Estimates, from a fitted model

# ML-estimated refractive index; ML-estimated high-frequency dielectric constant; ML-estimated enthalpy of formation [eV/atom]
BaLi2Br2O7 is 1.7 2.96 -1.21
KZnSClO4 is 1.5 2.46 -1.86
BeScSiO4(OH) (P2_1/c) is 1.7 3.07 -3.03
Cs2Na2Ge3SeO10 is 1.6 2.69 -1.88
Pb3SeI3Br is 3.0 8.0 -0.64
MnSiS3 (R-3c) is 2.5 6.0 -0.94
Ge0.9385Si0.0095Al0.064O2H0.018 is 1.8 3.02 -2.01
K3Yb(AsO4)2 is 1.6 2.71 -2.32